A fitted model's guesses for materials that may not exist (not simulated directly)

ML-hybrid DFT (HSE06) run on O6SnSrTe (#149), substitutional Cl impurity at the O site (Cl_O) (remark: further charges may be stable) finished: (0/+) charge transition level above the VBM = 3.8 eV